crystal & space group & case & theory & ionization potential [eV] \\
\hline
tetragonal Rb2KLuF6 & I4/m & (112) face, from the bulk band edges & ML-r2SCAN & 7.69 \\